* Zn2AlTa3O11 (space group P-1): ML-r2SCAN+U electron effective mass 2.14 electron masses
* Nb2BTe (space group P63/mmc): ML-DFT-r2SCAN phonon-limited resistivity at 300 K 24.1 μΩ cm
* Ca0.5Sr0.5SnO3–Sr0.5Ba0.5TiO3 heterointerface, pseudomorphic on Ba0.5Sr0.5TiO3(001): an ML model of a dielectric-dependent hybrid with spin–orbit coupling (remark: this method failed a lab check) hole barrier from the first layer into the second -1.09 eV
* Ba5CuAs3 (space group R-3c), temperature: 300: ML-DFT-r2SCAN mean lattice thermal conductivity with one isotope of each element at 300 K by the Boltzmann equation in r2SCAN 0.78 W/(m K)